# ML estimates (not calculations)

compound  symmetry  system  functional  remark  result
LaRuC2  Amm2  -  ML-DFT (r2SCAN)  -  elastic modulus c66 49 GPa
MgPd2O3  I41/amd  -  ML-DFT (r2SCAN)  -  maximum phonon gap 30 1/cm
HoPO4  Cmcm  (112) surface, from the bulk band edges  ML-r²SCAN+U  4f levels left out  electron affinity χ 1.5 eV
Ag2CdSnS4  Pmn21  at 300 K  ML-DFT (r2SCAN)  -  frequency ω at which the normalized cumulative κL reaches 50% 26 1/cm
Na3FeH7  P42/mnm  -  ML-r²SCAN + spin-orbit coupling  -  electronic band gap at the r2SCAN+SOC level 2.1 eV
Mg3Zr4Al2Ga3  I-4m2  -  ML-DFT (r2SCAN)  -  total magnetic moment per atom 0.00 μ_B/atom
Nb2AuMn  I4/mmm  -  ML-DFT (r2SCAN)  -  reflectance at 650 nm 61 %
Zr4AuRh3  P4/mmm  -  ML-DFT (r2SCAN)  -  V/N 18 Å³ per atom